Estimates for ideal, clean interfaces

We ran ML-estimated r2SCAN+rVV10 on fcc Co(110) on a cubic Co2MnGa(110) substrate and found that its work of separation W_sep is 4.56 J/m2.
We ran ML-estimated r2SCAN+rVV10 on hexagonal ZrB2(11-20) on a tetragonal TiAlN2(001) [rock salt (100)] substrate and found that its work of separation W_sep is 3.18 J/m2.